crystal; space group; method; remark; result
AlGaSb2(110) covered by HfRh3; -; ML-r2SCAN with HSE06 band edges; this method failed a lab check; Schottky barrier Φn 0.5 eV
BaScAs2S6; Fdd2; ML-r2SCAN+rVV10; -; formation energy -1.1 eV atom⁻¹